Q: What does ML-r2SCAN give for Ca2TiAl7 in P-4m2?
A: The interband imaginary permittivity ε″ at 0.75 eV is 29.5.

Q: What does ML-r2SCAN give for AsCaPt2Sn in P4/nmm, #129?
A: The interband imaginary permittivity ε″ at 0.75 eV is 30.4.

Task: estimate the ML-r2SCAN result for Sc3Zr3VN8 in P63/mmc.
Answer: interband imaginary permittivity ε″ at 0.75 eV 12.8

Q: What does ML-r2SCAN give for Ca2Au6In in P-3m1?
A: The interband imaginary permittivity ε″ at 0.75 eV is 61.

Q: What does ML-r2SCAN give for C2InSc4Te in P-6m2, #187?
A: The interband imaginary permittivity ε″ at 0.75 eV is 14.7.

Task: estimate the ML-r2SCAN result for Ba9C12Co4GeSn2 in C2/m, #12.
Answer: interband imaginary permittivity ε″ at 0.75 eV 12.5

Q: What does ML-r2SCAN give for Pd2ScSn3 in I4/mmm, #139?
A: The interband imaginary permittivity ε″ at 0.75 eV is 44.7.

Q: What does ML-r2SCAN give for Sc3Mg2Al7 in P-43m?
A: The interband imaginary permittivity ε″ at 0.75 eV is 49.4.